Neural-network predictions for real and hypothetical materials (not calculations)

VIr contact on c-BN (001) by ML-r2SCAN with HSE06 band edges (remark: this method failed a lab check) => barrier height Φ_Bn 3.39 eV
YB2 contact on InGaAs2 (110) by ML-r2SCAN with HSE06 band edges (remark: this method failed a lab check) => barrier height Φ_Bn -0.09 eV
MoP contact on Si (110), with B segregation by ML-r2SCAN with HSE06 band edges (remark: this method failed a lab check) => barrier height Φ_Bn 0.59 eV
Ti3SiC2 on Ge(001) by ML-r2SCAN with HSE06 band edges (remark: this method failed a lab check) => barrier height Φ_Bn 0.47 eV
SrSi contact on GaN (0001) by ML-r2SCAN with HSE06 band edges (remark: this method failed a lab check) => barrier height Φ_Bn 0.33 eV
Sc3Si5 contact on c-BN (001) by ML-r2SCAN with HSE06 band edges (remark: this method failed a lab check) => barrier height Φ_Bn 3.20 eV
CrB contact on BP (110) by ML-r2SCAN with HSE06 band edges (remark: this method failed a lab check) => barrier height Φ_Bn 1.25 eV
WB2 on InGaP2(001) by ML-r2SCAN with HSE06 band edges (remark: this method failed a lab check) => barrier height Φ_Bn 0.72 eV
PdSn4 contact on InAs (001) by ML-r2SCAN with HSE06 band edges (remark: this method failed a lab check) => barrier height Φ_Bn -0.38 eV
Ca5Au3 contact on Si (111) by ML-r2SCAN with HSE06 band edges (remark: this method failed a lab check) => barrier height Φ_Bn 0.46 eV
MoB contact on c-BN (001) by ML-r2SCAN with HSE06 band edges (remark: this method failed a lab check) => barrier height Φ_Bn 3.13 eV
V3B2 contact on SiGe (001) by ML-r2SCAN with HSE06 band edges (remark: this method failed a lab check) => barrier height Φ_Bn 0.62 eV
Hf2Pd contact on O-terminated diamond (001) by ML-r2SCAN with HSE06 band edges (remark: this method failed a lab check) => barrier height Φ_Bn 2.92 eV
ScNiSi contact on CdZnTe2 (001) by ML-r2SCAN with HSE06 band edges (remark: this method failed a lab check) => barrier height Φ_Bn 0.63 eV
SrGe on GaAs(110) by ML-r2SCAN with HSE06 band edges (remark: this method failed a lab check) => barrier height Φ_Bn 0.51 eV
Zr5Ge3 contact on InGaP2 (001) by ML-r2SCAN with HSE06 band edges (remark: this method failed a lab check) => barrier height Φ_Bn 0.80 eV
Zr5Ge3 contact on InAs (001) by ML-r2SCAN with HSE06 band edges (remark: this method failed a lab check) => barrier height Φ_Bn -0.37 eV
NbTe2 contact on Si (110), with Ba segregation by ML-r2SCAN with HSE06 band edges (remark: this method failed a lab check) => barrier height Φ_Bn 0.40 eV
V2Ga5 contact on AlN (10-10) by ML-r2SCAN with HSE06 band edges (remark: this method failed a lab check) => barrier height Φ_Bn 2.46 eV
TiPt8 contact on CdTe (001) by ML-r2SCAN with HSE06 band edges (remark: this method failed a lab check) => barrier height Φ_Bn 0.54 eV
Hf2Si contact on ZnTe (001) by ML-r2SCAN with HSE06 band edges (remark: this method failed a lab check) => barrier height Φ_Bn 1.21 eV
ZrRu contact on GaSb (001) by ML-r2SCAN with HSE06 band edges (remark: this method failed a lab check) => barrier height Φ_Bn 0.33 eV
Mo3P contact on CdTe (001) by ML-r2SCAN with HSE06 band edges (remark: this method failed a lab check) => barrier height Φ_Bn 0.52 eV
HfPd3 on GaN(000-1) by ML-r2SCAN with HSE06 band edges (remark: this method failed a lab check) => barrier height Φ_Bn 1.12 eV
YPd3 on AlN(10-10) by ML-r2SCAN with HSE06 band edges (remark: this method failed a lab check) => barrier height Φ_Bn 2.76 eV
YIn3 contact on α-Ga2O3 (0001) by ML-r2SCAN with HSE06 band edges (remark: this method failed a lab check) => barrier height Φ_Bn 0.28 eV
AuPb2 contact on SiGe (110) by ML-r2SCAN with HSE06 band edges (remark: this method failed a lab check) => barrier height Φ_Bn 0.84 eV
Zr2Rh contact on InGaAs2 (001) by ML-r2SCAN with HSE06 band edges (remark: this method failed a lab check) => barrier height Φ_Bn -0.19 eV
LaZn5 contact on diamond (001) by ML-r2SCAN with HSE06 band edges (remark: this method failed a lab check) => barrier height Φ_Bn 4.39 eV
Zr5Ge3 contact on c-BN (001) by ML-r2SCAN with HSE06 band edges (remark: this method failed a lab check) => barrier height Φ_Bn 3.18 eV
LaCu2 contact on 6H-SiC (0001) by ML-r2SCAN with HSE06 band edges (remark: this method failed a lab check) => barrier height Φ_Bn 1.00 eV
TiCr2 contact on GaN (10-10) by ML-r2SCAN with HSE06 band edges (remark: this method failed a lab check) => barrier height Φ_Bn 0.69 eV